These calculated values have been blurred a little, so none is exact

1. baddeleyite-type hafnium oxide, N_O–N_O: approximate HSE06 binding energy (positive if they attract) (between neutral defects) 2.11 eV
2. monoclinic gallium oxide, C_O–Mg_Ga: approximate HSE06 (remark: C_O–Mg_Ga(+5) has rearranged away from the named sites; C_O–Mg_Ga(+5) may not be converged; the host may rearrange around C_O–Mg_Ga(+5); C_O(+5) may not be converged) binding energy (positive if they attract) (C_O(+5) + Mg_Ga(0) → C_O–Mg_Ga(+5)) 3.91 eV
3. monoclinic zirconia (P2₁/c), Ca_Zr–N_O: approximate HSE06 binding energy (positive if they attract) (Ca_Zr(-2) + N_O(-1) → Ca_Zr–N_O(-3)) -0.37 eV